About these data: all values are estimated by a machine-learned model of the named method and are neither calculated nor measured. Some random noise has been added.

Entry for Zn (0001)/B-ended CuAl2-type W$_2$B (001) with a sheet density of 6.5e14 S atoms per cm² between film and substrate (remark: this method has passed no lab check, and failed one on pairs that react): estimated r2SCAN+rVV10 relaxed film-substrate work of separation = 0.5 J m-2.
The work of separation (relaxed, with the impurity staying on whichever surface gives the lower energy) obtained with estimated r2SCAN+rVV10 for Mo (110) bonded to matlockite-type LaOCl (001) with S impurities at 8.3e14 cm⁻² in between (remark: this method failed a lab check: a work of adhesion's change between two substrates) is 0.34 J m-2.
The short answer is that the estimated r2SCAN+rVV10 interfacial work of separation (both surfaces relaxed, impurity retained by the one that binds it more strongly) for Pd (111) on Ti-ended aluminium diboride-type TiB$_2$ (0001) with 3.6 O atoms per square nanometre where the two meet (remark: this method has passed no lab check, and failed one on pairs that react) is 3.8 J m-2.
For a system consisting of the interface between Pt$_3$Sn (111) and V-ended aluminium diboride-type VB$_2$ (0001) containing 5.0 C atoms per square nanometre (remark: this method has passed no lab check, and failed one on pairs that react), the estimated r2SCAN+rVV10 relaxed adhesion energy (work per area to split the interface, minimized over which surface keeps the impurity) is 3.62 J m-2.
For the In (101)-on-C40-type TaSi$_2$ (11-21) interface carrying 2/3 ML of C (remark: not checked against measurements), the estimated DFT-r2SCAN work of separation (relaxed, with the impurity staying on whichever surface gives the lower energy) is 1.38 J m-2.
Q: What is the estimated DFT-r2SCAN work of adhesion (energy per area to part the interface into relaxed surfaces, leaving the impurity where the energy is lower) for the Sn (100)/Ta-ended ε-Fe2N-type Ta$_2$N (0001) boundary decorated with S at 10.8 atoms per nm² (remark: not checked against measurements)? A: 0.2 J m-2.
We report the estimated DFT-r2SCAN relaxed separation work (lower of the values for leaving the impurity on the film or on the substrate) for Pd (111) deposited over 6.0 H atoms per square nanometre on TiO$_2$ (101) (rutile type) (remark: not checked against measurements) as 0.3 J m-2.
At the estimated r2SCAN+rVV10 level, the relaxed work of separation (cost per unit area of detaching the film, with the impurity on the more favourable face) for Ta (110) bonded to HfO$_2$ (001) (baddeleyite type) with F impurities at 1.0e15 cm⁻² in between (remark: this method failed a lab check: a work of adhesion's change between two substrates) is 1.6 J m-2.
Note on the Cu (001)/TiO2-ended cubic perovskite-type BaTiO$_3$ (001) interface with O at a dose of 8.8e14 cm^-2 (remark: not checked against measurements): work of separation after relaxation with estimated DFT-r2SCAN is 0.6 J m-2.
As for the Au (001)/scheelite-type HfGeO$_4$ (001) interface with an amount of S equivalent to 0.54 ML (remark: not checked against measurements), the work of separation after relaxation with estimated DFT-r2SCAN comes out at about 0.0 J m-2.
The relaxed work of separation (cost per unit area of detaching the film, with the impurity on the more favourable face) obtained with estimated r2SCAN+rVV10 for the In (101)/FeB-type TiSi (001) stack with 8.5e14 Cl atoms per square centimetre between the layers (remark: this method has passed no lab check, and failed one on pairs that react) is 0.62 J m-2.
Result for the Ce (001)/anti-CdI2-type Ta$_2$C (01-12) interface with 2.7 C atoms per square nanometre (remark: not checked against measurements), estimated DFT-r2SCAN level, relaxed adhesion energy (work per area to split the interface, minimized over which surface keeps the impurity): about 3.4 J m-2.
Within estimated r2SCAN+rVV10, the interfacial work of separation (both surfaces relaxed, impurity retained by the one that binds it more strongly) for CoAl (110) bonded to TiSi$_2$ (001) (C54 type) with P at 7.7 atoms per nm² in between (remark: this method has passed no lab check, and failed one on pairs that react) comes to about 2.3 J m-2.
